At the ML-HSE06 hybrid DFT level, Ba(YF4)2 (space group P-4n2) shows a predicted energy gap of 9.46 eV.
According to ML-HSE06 hybrid DFT, KPaO₂Te (space group No. 99) has a predicted energy gap of 2.14 eV.
According to ML-G0W0 from HSE06 with spin-orbit coupling, NaCaHgSb (space group F-43m) has a predicted energy gap of 0.53 eV.
According to ML-HSE06+D3, ordered Ga₂Ge₀.₅Si₀.₅As₂ (space group No. 44) has a predicted energy gap of 1.44 eV.
According to ML-GW (G0W0 from HSE06), Ag₂HgGeTeS₃ (space group No. 8) has a predicted energy gap of 1.04 eV.
At the ML-HSE06 hybrid DFT level, C₁₆H₁₀F₄O₂S₂ (space group No. 14) shows a predicted energy gap of 3.44 eV.
According to ML-GW (G0W0 from HSE06), C2Cl4F2 (space group C2/m) has a predicted energy gap of 9.21 eV.
At the ML-HSE06 hybrid DFT level, BaAgCuS2 (space group Cmme) shows a predicted energy gap of 2.00 eV.
According to ML-HSE06 hybrid DFT, Sc₄N₂Te₃ (space group No. 11) has a predicted energy gap of 1.03 eV.
According to ML-HSE06 hybrid DFT, S₃O(OH)₄ (space group No. 164) has a predicted energy gap of 5.23 eV.
At the ML-HSE06+D3 level, POF2 (space group P-1) shows a predicted energy gap of 7.22 eV.
According to ML-HSE06 hybrid DFT, Ca2RhH (space group Cmcm) has a predicted energy gap of 0.00 eV.
At the ML-HSE06 hybrid DFT level, thallium vanadium sulfide (Tl₃VS₄) (space group No. 62) shows a predicted energy gap of 2.35 eV.
According to ML-HSE06 hybrid DFT, WHfC₂ (space group No. 187) has a predicted energy gap of 0.00 eV.
According to ML-G0W0 with spin-orbit coupling, Ra2SiO4 (space group I4/mmm) has a predicted energy gap of 4.90 eV.
According to ML-HSEsol, CdMgSiAs2Se (space group Cmc21) has a predicted energy gap of 1.66 eV.